Compound	Symmetry	Method	Maximum integrated spin magnetization within an atomic sphere [μ_B]
monoclinic AlGaMn	P2, no. 3	ML-r2SCAN	3.00
tetragonal BiCu5CrMn	P4/mmm, no. 123	ML-r2SCAN	3.90
trigonal Cr9As6Pd3Pt	P-3m1, no. 164	ML-r2SCAN	3.28
tetragonal RuFe3Ti4	P4/mmm, no. 123	ML-r2SCAN	0.79
Ti4CrSi3	I4/mcm	ML-r2SCAN	1.93
triclinic V2Na2H4O7	P1, no. 1	ML-r2SCAN+U	0.75
trigonal Ge3IrAu2	P-3m1, no. 164	ML-r2SCAN	0.38
orthorhombic Bi4Fe2Ga2Zn3O	Immm, no. 71	ML-r2SCAN	2.72